{"compound": "orthorhombic YGe3 (010)/orthorhombic LaGaO3 (100) Schottky contact", "method": "ML-r2SCAN+rVV10 with HSE06 band edges", "remark": "this method failed a lab check", "n-SBH [eV]": 1.29}
{"compound": "cubic TiW (100) [bcc (100)]/orthorhombic Bi2O2S (110) Schottky contact, fit 2", "method": "ML-r2SCAN+rVV10 with HSE06 band edges", "remark": "this method failed a lab check", "n-SBH [eV]": -0.47}
{"compound": "tetragonal CuAu (101)/rhombohedral NaErS2 (0001) Schottky contact", "method": "ML-r2SCAN+rVV10 with HSE06 band edges", "remark": "this method failed a lab check; 4f levels left out", "n-SBH [eV]": 2.71}
{"compound": "tetragonal NbAs (103)/rhombohedral B6P (01-12) Schottky contact", "method": "ML-r2SCAN+rVV10 with HSE06 band edges", "remark": "this method failed a lab check", "n-SBH [eV]": 1.25}
{"compound": "rhombohedral PdCoO2 (0001)/tetragonal CuGaS2 (110) Schottky contact", "method": "ML-r2SCAN+rVV10 with HSE06 band edges", "remark": "this method failed a lab check", "n-SBH [eV]": 1.03}
{"compound": "TiSi2 (010) [Cmcm]/cubic GaSb (110) Schottky contact", "method": "ML-r2SCAN+rVV10 with HSE06 band edges", "remark": "this method failed a lab check", "n-SBH [eV]": 0.58}
{"compound": "P21/m NbSe3(001) on Ia-3 Sc2O3(110)", "method": "ML-r2SCAN+rVV10 with HSE06 band edges", "remark": "this method failed a lab check", "n-SBH [eV]": 3.31}
{"compound": "rutile IrO2 (110)/tetragonal BiOF (001) Schottky contact", "method": "ML-r2SCAN+rVV10 with HSE06 band edges", "remark": "this method failed a lab check", "n-SBH [eV]": 1.55}
{"compound": "tetragonal NbAs (001)/orthorhombic AlInN2 (010) [wurtzite (10-10)] Schottky contact", "method": "ML-r2SCAN+rVV10 with HSE06 band edges", "remark": "this method failed a lab check", "n-SBH [eV]": 0.46}
{"compound": "Pbcn Mo2C(010) on Fm-3m KI(100)", "method": "ML-r2SCAN+rVV10 with HSE06 band edges", "remark": "this method failed a lab check", "n-SBH [eV]": 1.18}
{"compound": "C15 ScNi2 (111)/monoclinic ZnSiO3 (010) Schottky contact", "method": "ML-r2SCAN+rVV10 with HSE06 band edges", "remark": "this method failed a lab check", "n-SBH [eV]": 1.02}
{"compound": "tetragonal TiGa3 (001)/cubic KNiF3 (110) Schottky contact", "method": "ML-r2SCAN+rVV10 with HSE06 band edges", "remark": "this method failed a lab check", "n-SBH [eV]": 2.09}
{"compound": "orthorhombic HfSi (110)/orthorhombic RbO (001) Schottky contact", "method": "ML-r2SCAN+rVV10 with HSE06 band edges", "remark": "this method failed a lab check", "n-SBH [eV]": 2.68}
{"compound": "P-3m1 PtTe2(0001) on Fm-3m Na2O(111)", "method": "ML-r2SCAN+rVV10 with HSE06 band edges", "remark": "this method failed a lab check", "n-SBH [eV]": 2.66}
{"compound": "tetragonal CoPt (101)/cubic Mg2Ge (110) Schottky contact", "method": "ML-r2SCAN+rVV10 with HSE06 band edges", "remark": "this method failed a lab check", "n-SBH [eV]": 0.06}
{"compound": "β′-TaRu (101)/antifluorite Na2Te (110) Schottky contact", "method": "ML-r2SCAN+rVV10 with HSE06 band edges", "remark": "this method failed a lab check", "n-SBH [eV]": 0.32}